Machine-learning estimates for real and hypothetical materials (not first-principles results):

amorphous 35.1La2O3·55.4HfO2·9.5SiO2 by ML-r²SCAN+rVV10 (remark: a learned potential made the glass) → Young's modulus 99 GPa
amorphous Mg0.32Sr0.26Si0.24Ta0.18O1.117N0.262 by ML-r²SCAN+rVV10 (remark: a learned potential made the glass) → Young's modulus 91 GPa
amorphous B35Se30Sb35 by ML-r²SCAN+rVV10 (remark: a learned potential made the glass) → Young's modulus 39.1 GPa
amorphous (SiO2)0.817(ZrO2)0.108(B2O3)0.043(Al2O3)0.032 by ML-r²SCAN+rVV10 (remark: a learned potential made the glass) → Young's modulus 63 GPa
amorphous In40Te19Se16S25 by ML-r²SCAN+rVV10 (remark: a learned potential made the glass) → Young's modulus 33.2 GPa
melt-quenched amorphous Al-Zn-Si-Hf-O-N (cation ratio Al:Zn:Si:Hf = 45:41:8:6, N/(N+O) = 0.36) by ML-r²SCAN+rVV10 (remark: a learned potential made the glass) → Young's modulus 140 GPa
amorphous (B2O3)0.76(Al2O3)0.24 by ML-r²SCAN+rVV10 (remark: a learned potential made the glass) → Young's modulus 44.2 GPa
amorphous (ZrO2)0.77(HfO2)0.14(TiO2)0.09 by ML-r²SCAN+rVV10 (remark: a learned potential made the glass) → Young's modulus 141 GPa
amorphous Zn50C50 (at.%, density 2.482 g/cm³) by ML-r²SCAN+rVV10 (remark: a learned potential made the glass) → Young's modulus 161 GPa
amorphous Co70Fe23C7 by ML-r2SCAN (remark: a learned potential made the glass; the modulus is about 15% above a fully relaxed glass's) → Young's modulus 158 GPa
amorphous Ge29Te10Se61 by ML-r²SCAN+rVV10 (remark: a learned potential made the glass) → Young's modulus 15.1 GPa
amorphous (WO3)0.81(ZnO)0.19 by ML-r²SCAN+rVV10 (remark: a learned potential made the glass) → Young's modulus 39.2 GPa
amorphous Sr8As8S84 by ML-r²SCAN+rVV10 (remark: a learned potential made the glass) → Young's modulus 12.7 GPa
amorphous Si85B15 oxynitride with 40% N by ML-r²SCAN+rVV10 (remark: a learned potential made the glass) → Young's modulus 123 GPa
amorphous Co80Ta5B15 by ML-r2SCAN (remark: a learned potential made the glass; the modulus is about 15% above a fully relaxed glass's) → Young's modulus 174 GPa
amorphous Te58Si32Ge10 oxide by ML-r²SCAN+rVV10 (remark: a learned potential made the glass) → Young's modulus 51.5 GPa
amorphous (Bi2O3)0.68(La2O3)0.32 by ML-r²SCAN+rVV10 (remark: a learned potential made the glass) → Young's modulus 45.4 GPa
amorphous (Al2O3)0.79(La2O3)0.17(Nb2O5)0.04 by ML-r²SCAN+rVV10 (remark: a learned potential made the glass) → Young's modulus 126 GPa
amorphous Si0.86Al0.14O0.735N0.797 by ML-r²SCAN+rVV10 (remark: a learned potential made the glass) → Young's modulus 173 GPa
amorphous W65Zn5Ge30 by ML-r2SCAN (remark: a learned potential made the glass; the modulus is about 15% above a fully relaxed glass's) → Young's modulus 162 GPa
amorphous B63Ta27La10 oxide by ML-r²SCAN+rVV10 (remark: a learned potential made the glass) → Young's modulus 59 GPa
amorphous Fe61Zr24Si7Co8 by ML-r2SCAN (remark: a learned potential made the glass; the modulus is about 15% above a fully relaxed glass's) → Young's modulus 121 GPa
amorphous Fe39P38Ti23 by ML-r2SCAN (remark: a learned potential made the glass; the modulus is about 15% above a fully relaxed glass's) → Young's modulus 157 GPa
amorphous 51.9GeO2·37.6ZrO2·6.6P2O5·3.9Bi2O3 by ML-r²SCAN+rVV10 (remark: a learned potential made the glass) → Young's modulus 71 GPa
amorphous Ni35Fe28Al10B27 by ML-r2SCAN (remark: a learned potential made the glass; the modulus is about 15% above a fully relaxed glass's) → Young's modulus 165 GPa
amorphous Si0.49Al0.34Ca0.17O0.453N0.805 by ML-r²SCAN+rVV10 (remark: a learned potential made the glass) → Young's modulus 165 GPa
amorphous Al29Ge16Te11S44 by ML-r²SCAN+rVV10 (remark: a learned potential made the glass) → Young's modulus 43.5 GPa
amorphous Ge6As31Te63 by ML-r²SCAN+rVV10 (remark: a learned potential made the glass) → Young's modulus 19.4 GPa
amorphous Si58Ca16Al14B12 oxynitride with 65% N by ML-r²SCAN+rVV10 (remark: a learned potential made the glass) → Young's modulus 150 GPa
amorphous Ti73Ni27 by ML-r2SCAN (remark: a learned potential made the glass; the modulus is about 15% above a fully relaxed glass's) → Young's modulus 97 GPa
amorphous La75W17O8 (density 2.441 g/cm³) by ML-r²SCAN+rVV10 (remark: a learned potential made the glass) → Young's modulus 47.1 GPa
amorphous 55SiO2·27ZnO·18TiO2 by ML-r²SCAN+rVV10 (remark: a learned potential made the glass) → Young's modulus 71 GPa